Estimated by a model fitted to DFT

Compound; Functional; Work of separation [J/m²]
Pm-3m TmIn3(110) on Cmcm CaAg(001); surrogate r2SCAN+rVV10; 1.63